Estimates from a network trained on simulations for real and hypothetical materials (not simulated directly).

Compound  Method  Remark  n-type SBH [eV]
Ga2AsP(001)–CuS2 interface  ML-r2SCAN with HSE06 band edges  this method failed a lab check  1.1
diamond(110)–Mg2Y interface  ML-r2SCAN with HSE06 band edges  this method failed a lab check  4.2
YCu2 on ZnSe(001)  ML-r2SCAN with HSE06 band edges  this method failed a lab check  0.6
BP(001)–MgPd interface  ML-r2SCAN with HSE06 band edges  this method failed a lab check  1.2
ZnO(0001)–CuAl interface  ML-r2SCAN with HSE06 band edges  this method failed a lab check  -0.8
AlGaN2(0001)–V5Si3 interface  ML-r2SCAN with HSE06 band edges  this method failed a lab check  1.4
TiCu on Si(001)  ML-r2SCAN with HSE06 band edges  this method failed a lab check  0.3
O-terminated diamond(001)–IrGa interface  ML-r2SCAN with HSE06 band edges  this method failed a lab check  3.4
InAlAs2(001)–Er5Si3 interface  ML-r2SCAN with HSE06 band edges  this method failed a lab check; 4f levels left out  0.2
ZnS(001)–PdCu3 interface  ML-r2SCAN with HSE06 band edges  this method failed a lab check  1.6
AlP(110)–Er3Si5 interface  ML-r2SCAN with HSE06 band edges  this method failed a lab check; 4f levels left out  0.6
c-BN(001)–CoAl interface  ML-r2SCAN with HSE06 band edges  this method failed a lab check  2.9
Si(001)–YCu5 interface  ML-r2SCAN with HSE06 band edges  this method failed a lab check  0.2
BP(110)–ScB2 interface  ML-r2SCAN with HSE06 band edges  this method failed a lab check  1.3
3C-SiC(001)–TiFe2 interface  ML-r2SCAN with HSE06 band edges  this method failed a lab check  0.4
CdS(0001)–IrGa interface  ML-r2SCAN with HSE06 band edges  this method failed a lab check  0.3
ZrRu on GaP(110)  ML-r2SCAN with HSE06 band edges  this method failed a lab check  1.1
NbGe2 on O-terminated diamond(111)  ML-r2SCAN with HSE06 band edges  this method failed a lab check  3.8
ZrCu5 on Cd2SeTe(110)  ML-r2SCAN with HSE06 band edges  this method failed a lab check  -0.2
VPt on AlN(000-1)  ML-r2SCAN with HSE06 band edges  this method failed a lab check  2.3
N-terminated diamond(001)–BeCo interface  ML-r2SCAN with HSE06 band edges  this method failed a lab check  3.3
InAlP2(110)–Hf2Ni interface  ML-r2SCAN with HSE06 band edges  this method failed a lab check  0.9
Si(110)–CoSn2 interface, with interfacial Mg  ML-r2SCAN with HSE06 band edges  this method failed a lab check  0.5
MoPt2Si3 on InGaAs2(110)  ML-r2SCAN with HSE06 band edges  this method failed a lab check  0.0